| formula | symmetry | system | functional | remark | result |
|---|---|---|---|---|---|
| NaEuAsSe4 | #40 | - | ML-HSE06 | - | high-frequency dielectric constant 6.4 |
| NaSn(NH2)3 | #14 | - | ML-r2SCAN and r2SCAN+rVV10 | - | static dielectric constant ε0 5.4 |
| Rb3UPu3S8 | #166 | - | ML-r2SCAN+rVV10 | - | K0 39 GPa |
| Cd0.9375Mg0.0625S0.5Se0.5/Hg0.25Mg0.75S0.625Te0.375 grown on MgSe0.8125Te0.1875(001) | - | - | ML-HSE06 with spin–orbit coupling | this method failed a lab check | CBO (second layer − the first layer) 0.4 eV |
| Na2Ti(OH)6 (2L) | - | - | ML-r2SCAN+rVV10 | this method failed a lab check | work of adhesion (Wad) 0.49 J/m^2 |
| Cd7HgSO7 | P63/mmc | - | ML-r2SCAN+rVV10 | without LO-TO splitting | highest-frequency Γ mode without LO–TO splitting 584 cm⁻¹ |
| Ba2Ca3C3P2 (100) surface | #62 | from the bulk band edges | ML-HSE06 | - | VBM depth below vacuum 2.6 eV |
| glassy (Al2O3)0.52(Nb2O5)0.45(Ga2O3)0.03 | - | - | ML-r²SCAN | a learned potential made the glass | static relative permittivity 14 |
| glassy (ZrO2)0.726(Ta2O5)0.191(Al2O3)0.083 | - | - | ML-r2SCAN+rVV10 | a learned potential made the glass | Young modulus 125 GPa |
| Ba0.5Pb0.5ZrO3/LaScO3 grown on SrHf0.75Ti0.25O3(001) | - | - | an ML model of a dielectric-dependent hybrid with spin–orbit coupling | this method failed a lab check | VBO (first layer − the second layer) 0.6 eV |
| Tb | #194 | dilute Mg impurity | ML-r²SCAN | - | E_sol relative to the pure solute element -0.1 eV |
| FeH14C13SNO3 | P-1 | - | ML-r2SCAN+rVV10 | - | formation energy -0.2 eV atom⁻¹ |